Approximate values from a learned model (not simulated directly).

ML-DFT-HSE06 run on Cu(AsF6)F (Imma) finished: predicted Eg = 5.02 eV
ML-DFT-PBEsol run on Yb3Sc15Co5B6 (Fm-3m) finished: shear modulus = 44.0 GPa
ML-r2SCAN+rVV10 run on SnS2(0001) (P-3m1) deposited on Pt2Ge3(100) (Pnma) (remark: this method failed a lab check) finished: work per unit area to separate the interface into two free surfaces = 0.97 J/m2
ML-DFT-r2SCAN run on amorphous Ge42As27Te20S11 (remark: a learned potential made the glass) finished: static relative permittivity = 23.2
ML-DFT-r2SCAN run on zirconium vanadium nitride ZrV3N4 (Pm-3m), interchange of one V atom and one Zr atom, charge: 0 finished: E_f (close antisite pair) = -0.11 eV
ML-HSE06+SOC run on Al0.9375Ga0.0625As0.3125P0.6875/Si0.5625Ge0.375Sn0.0625 (substrate: GaAs(110)) (remark: this method failed a lab check) finished: CBO (second layer relative to the first layer) = 0.01 eV
ML-DFT-r2SCAN run on lithium europium germanide LiEu2Ge3 (Pnnm), (013) surface finished: electron work function = 3.33 eV
ML-DFT-r2SCAN run on Nb3In on amorphous SiO2 (remark: a learned potential made the glass) finished: unrelaxed work of separation = 0.65 J/m2
ML-DFT-r2SCAN run on LaTl/a-Al2O3 stack, with 7 interfacial O atoms per nm² (remark: a learned potential made the glass; this method failed a lab check) finished: effective work function = 3.74 eV
ML-r2SCAN+rVV10 run on 2L-ZnMo4H2O4(H2O)2 (remark: this method failed a lab check) finished: energy per unit area required to separate the layers = 0.564 J/m2
ML-DFT-HSE06 run on AcLa2TbTa4O16 (P-1) (remark: 4f levels left out) finished: predicted Eg = 5.41 eV
ML-r2SCAN+rVV10 run on PtP2(100) (Pa-3) deposited on MgO(100) (Fm-3m) (remark: this method failed a lab check) finished: work per unit area to separate the interface into two free surfaces = 0.47 J/m2
ML-r2SCAN+U run on Ga2AlBiO6 (R3), at 300 K finished: isotopically pure lattice thermal conductivity = 4.4 W m-1 K-1
ML-DFT-r2SCAN run on TiMoSe2S2 (P3m1) finished: ρ(300 K) = 96 uOhm cm
ML-DFT-r2SCAN run on La3Mg4Ti3Fe8Co6 (P1) finished: Drude plasma frequency = 1.91 eV
ML-r2SCAN+rVV10 run on Rb7O2Br3 (I4/mmm) finished: effective mass of electrons = 0.40 m_0
ML-DFT-r2SCAN run on V-Nb-Pd compound V7Nb2Pd2 (C2/m), (20-1) surface finished: surface energy per unit area = 2.46 J/m2
ML-r2SCAN+rVV10 run on amorphous Al71Ga11La10Mo8 oxide (remark: a learned potential made the glass) finished: density = 4.11 g cm⁻³
ML-r2SCAN with hybrid band edges run on GaN channel with an a-Pr0.7Al0.3O1.5 dielectric (remark: a learned potential made the glass; this method failed a lab check; 4f levels left out) finished: electron barrier height = 1.78 eV
ML-DFT-HSE06 run on Zn3O2S (Cc), Li on Zn's site (remark: further charges may be stable) finished: (0/1-) thermodynamic transition level above the valence band edge = 0.28 eV
ML-DFT-HSE06 run on amorphous Sr57Al24Si19 oxynitride with 18% N (remark: a learned potential made the glass) finished: predicted bandgap energy with band tails included = 3.45 eV
ML-r2SCAN with HSE06's shift run on amorphous Al-doped TiO2 (19 cation % Al) (remark: a learned potential made the glass; this method failed a lab check) finished: predicted optical gap E_opt from Tauc extrapolation = 4.05 eV
ML-r2SCAN+rVV10 run on amorphous germanium-antimony-sulfur (14 at.% Ge, 50 at.% Sb and 36 at.% S) (remark: a learned potential made the glass) finished: modulus of elasticity in tension = 27.9 GPa
ML-r2SCAN+U run on tin manganese vanadium oxide Sn2Mn2V2O9 (P-3c1) finished: effective mass of electrons = 3.4 m_0
ML-DFT-HSE06 run on Ge (P63/mmc), substitutional arsenic atom (As(Ge)) (remark: further charges may be stable) finished: (1+/0) thermodynamic transition level above the valence band edge = 0.47 eV
ML-DFT-r2SCAN run on Pd6AuAl2 (Fmmm) finished: E_form = -0.59 eV atom⁻¹
ML-DFT-r2SCAN run on Sn7Po3Te4PbAu (Amm2) finished: E_form = -0.18 eV atom⁻¹
ML-DFT-HSE06 run on BaGdAgSe2S (Cmcm) finished: predicted Eg = 2.19 eV
ML-DFT-r2SCAN run on vanadium tungsten selenide V4W3Se12 (Pmma) finished: E_form = -0.77 eV atom⁻¹
ML-DFT-r2SCAN run on Ca2CdWN4 (I-42m) finished: static relative permittivity = 11.7
ML-DFT-r2SCAN run on barium zirconium oxide BaZrO3 (I4/mcm), (101) surface, from the bulk band edges finished: VBM depth below vacuum = 5.89 eV
ML-DFT-r2SCAN run on crystalline MoTiC2/a-ZrO2 stack, with 7 interfacial O atoms per nm² (remark: a learned potential made the glass) finished: unrelaxed work of separation = 3.18 J/m2